Surrogate-model predictions

When titanium monoboride (001) (Pnma) with a terbium monotelluride (100) (Fm3̄m) overlayer is calculated with ML-r2SCAN+rVV10, the W_sep is 2 J m⁻². When I4/mcm SrS2(001) on Pnnm OsP2(101) is calculated with ML-r2SCAN+rVV10, the W_sep is 2.3 J m⁻². When indium monoselenide (0001) (P6̄m2) with a tantalum nitride (101̄1) (P6̄m2) overlayer is calculated with ML-r2SCAN+rVV10 (remark: this method failed a lab check: work of separation), the W_sep is 2 J m⁻². We ran ML-r2SCAN+rVV10 on gallium arsenide (110) (F4̄3m) with a zirconium (101̄1) (P6₃/mmc) overlayer (remark: this method failed a lab check: work of separation) and found that its W_sep is 2.6 J m⁻². We ran ML-r2SCAN+rVV10 on Ni₂In₃ (011̄1) (P3̄m1) with a tantalum disilicide (0001) (P6₄22) overlayer and found that its W_sep is 2.6 J m⁻². We ran ML-r2SCAN+rVV10 on Ti₃InN (100) (Pm3̄m) with a CuAu₃ (100) (Pm3̄m) overlayer and found that its W_sep is 3.9 J m⁻². When niobium (110) (Im3̄m) with a hafnium (101̄1) (P6₃/mmc) overlayer is calculated with ML-r2SCAN+rVV10, the W_sep is 3.9 J m⁻². We ran ML-r2SCAN+rVV10 on Imm2 Cu2GeTe3(121) on P4/mmm MnPt(101) and found that its W_sep is 1.6 J m⁻².